Machine-learning estimates, not calculations

compound	space group	system	functional	remark	result
4H-SiC	-	nearest-neighbour pair of Al on the Si sublattice and one Cl atom in place of a host C atom	ML-predicted HSE06	shallow levels aren't counted	transition level above valence band (+1/0) 2.52 eV
ZnTe	F-43m	W_Zn-V_Te complex	surrogate HSE06	shallow levels aren't counted	transition level below conduction band (+2/+1) 1.3 eV
monoclinic ZrO2	-	C on Zr's site next to W on Zr's site	estimated HSE06	shallow levels aren't counted	0/-1 level below the conduction band minimum 1.19 eV
zinc-blende InP	-	C on P's site next to Sc on In's site	surrogate HSE06	shallow levels aren't counted	energy of the 0/-1 transition below the conduction band bottom 1.32 eV
In2O3	Ia-3	vacancy-mediated As diffusion, bixbyite, on O's site, paired with a vacancy of O, charge -1	ML-estimated HSE06	-	kinetic barrier to long-range diffusion 2.96 eV
zinc-blende SiGe	F-43m	complex of one N atom in place of a host Ge atom and interstitial H at nearest-neighbour separation, an ordered alloy	estimated HSE06	-	binding energy for E_F pinned at the conduction band's bottom 1.11 eV
wurtzite GaN	-	Zn on Ga's site next to interstitial O	ML-HSE06	-	binding energy (positive if they attract) (Zn_Ga(0) + O_i(+1) → Zn_Ga–O_i(+1)) 0.96 eV
anatase TiO2	I41/amd	Al on the Ti sublattice directly beside Mo substituting for Ti	estimated HSE06	shallow levels aren't counted	transition level above valence band (+1/0) 3.04 eV
α-quartz SiO2	-	complex of Sb at a site normally held by Si and Fe on the Si sublattice at nearest-neighbour separation	ML-predicted HSE06	shallow levels aren't counted	transition level below conduction band (-1/-2) 2.12 eV
monoclinic HfO2	-	Mo on Hf's site next to W on Hf's site	ML-estimated HSE06	-	binding energy (positive if they attract) (Mo_Hf(+2) + W_Hf(+2) → Mo_Hf–W_Hf(+4)) -0.63 eV
β-Ga2O3	-	Re on Ga's site next to interstitial Cl	ML-estimated HSE06	-	binding energy associated with Re_Ga(0) + Cl_i(-1) → Re_Ga–Cl_i(-1) 0.72 eV
hafnon, HfSiO4	-	complex of La occupying one Hf site and K on the Hf sublattice at nearest-neighbour separation	ML-predicted HSE06	shallow levels aren't counted	transition level below conduction band (+1/0) 6.79 eV
zinc-blende GaP	-	single In atom replacing Ga directly beside Hf at a site normally held by Ga	surrogate HSE06	-	binding energy (positive if they attract) (Fermi level at mid-gap) 0.03 eV
germanium	-	interstitial Sb in charge state +3	surrogate r2SCAN	-	kinetic barrier to long-range diffusion 1.4 eV
bixbyite Y2O3	-	Fe on Y's site next to Ga on Y's site	surrogate HSE06	-	binding energy (positive if they attract) (Fe_Y(0) + Ga_Y(0) → Fe_Y–Ga_Y(0)) 0.26 eV
zinc-blende GaSb	-	Al replacing a Ga atom next to substitutional O on the Sb sublattice	ML-HSE06	-	binding energy associated with Al_Ga(0) + O_Sb(-1) → Al_Ga–O_Sb(-1) 0.56 eV
diamond	-	Te on C's site next to interstitial H	surrogate HSE06	-	energy gain upon Te_C(+1) + H_i(0) → Te_C–H_i(+1) 2.82 eV
bulk hexagonal BN	-	As at a site normally held by B immediately neighbouring one Ba atom in place of a host B atom	surrogate HSE06	-	binding energy of the pair in charge state 0 1.39 eV
crystalline InGaZnO4, with Ga and Zn ordered in rows	-	nearest-neighbour configuration of one Se atom in place of a host O atom and the F_i defect	ML-HSE06	-	binding energy (positive if they attract) (between neutral defects) 0.96 eV
CaF2	Fm-3m	nearest-neighbor pair of W on the Ca site and Hf at a Ca site	ML-HSE06	-	binding energy of the pair in charge state 0 1.39 eV
zinc-blende ZnS	-	Sn on Zn's site next to interstitial Cr	ML-predicted HSE06	-	charge-neutral pair binding energy 0.77 eV
c-Si	-	complex of silver in place of one silicon atom and a fluorine atom at an interstitial site	estimated HSE06	shallow levels aren't counted	ε(+1/0) measured down from the conduction band edge 0.7 eV
wurtzite AlN	P63mc	complex of Ba in place of one Al atom and Zn on the Al site	surrogate HSE06	-	binding energy of the complex formed via Ba_Al(+1) + Zn_Al(-1) → Ba_Al–Zn_Al(0) 0.92 eV
zinc-blende GaAs	-	As on the Ga sublattice as a nearest neighbour of Na substituting for Ga	ML-estimated HSE06	shallow levels aren't counted	E_C − ε(-1/-2) 0.01 eV
cubic Y3Al5O12	Ia-3d	interstitial vanadium diffusion, garnet, net charge +5	ML-predicted r²SCAN	-	migration barrier 1.36 eV
zinc-blende CdTe	-	fluorine in place of one tellurium atom paired with a vacant tellurium site	estimated HSE06	-	reaction energy gain for F_Te(-1) + v_Te(0) → F_Te–v_Te(-1) 0.48 eV
quartz-type GeO2	-	P occupying one Ge site paired with Mn occupying one Ge site at nearest-neighbour distance	ML-estimated HSE06	shallow levels aren't counted	depth of the +1/0 level below the CBM 2.39 eV
romarchite (SnO)	-	Mo on Sn's site next to interstitial Cr	ML-estimated HSE06	-	binding energy (positive if they attract) (Mo_Sn(0) + Cr_i(+1) → Mo_Sn–Cr_i(+1)) 0.6 eV
β-Si3N4	P63/m	one Li atom in place of a host Si atom next to O occupying one N site	ML-estimated HSE06	shallow levels aren't counted	transition level above valence band (0/-1) 1.35 eV
rutile SnO2	-	Cl on the O site beside substitutional As on the O sublattice	surrogate HSE06	shallow levels aren't counted	ε(+1/0) referenced to the valence band edge 1.88 eV
Hf0.5Zr0.5O2 in hafnia's polar orthorhombic form, with Hf and Zr in alternate (001) planes	-	nearest-neighbor pair of a nitrogen interstitial and an extra, interstitial iron atom	ML-HSE06	shallow levels aren't counted	E_C − ε(+2/+1) 3.33 eV
B1 MgO	-	single H interstitial directly beside a single C atom replacing Mg	ML-predicted HSE06	shallow levels aren't counted	position of the -1/-2 level above the VBM 5.84 eV